Machine-learning estimates, not calculations

{"compound": "Td-TaIrTe4 (001)/monoclinic ZrTe3 (10-1) stack", "method": "estimated r²SCAN+rVV10", "work of separation [J/m²]": 0.3}
{"compound": "Zr (0001) on rutile-type TiO2 (100)", "method": "estimated r²SCAN+rVV10", "remark": "this method failed a lab check: a work of adhesion's change between two substrates", "work of separation [J/m²]": 2.8}